Formula & Symmetry & System & Theory & Remark & Result \\
\hline
CuBOSe & P21/c, No. 14 & - & ML-HSE06 & - & predicted electronic band gap 2.03 eV \\
bilayer InScH3F3 & - & - & ML-r²SCAN+rVV10 & this method failed a lab check & work of separation 0.385 J m-2 \\
CNiRuIr & Pmmm, No. 47 & pair of Ni_Ru and Ru_Ni antisite defects, charge: 0 & ML-r²SCAN & - & formation energy of a pair of neighbouring anti-site defects -0.07 eV \\
β-Ga2O3(100) with a Ti5Si3 overlayer & - & - & ML-r²SCAN & - & interfacial energy -1.64 J m-2 \\
a-Zn0.55W0.23Ge0.22O1.68 & - & - & ML-r²SCAN+rVV10 & a learned potential made the glass & Young's modulus 64 GPa \\
BaxSr1−xZrO3 (x = 0.5)–LaInO3 heterointerface (substrate: KTa0.5Sb0.5O3(001)) & - & - & an ML model of a dielectric-dependent hybrid + SOC & this method failed a lab check & conduction band discontinuity ΔE_c (positive if higher in LaInO3) 0.01 eV \\
SnMg7Cr4O12 & P3m1 & (01-12) surface & ML-r²SCAN & - & γ_surf 1.05 J m-2 \\
Ba4ZrW2O12 & R-3m & - & ML-r²SCAN & without LO-TO splitting & highest-frequency Γ mode without LO–TO splitting 877 cm⁻¹ \\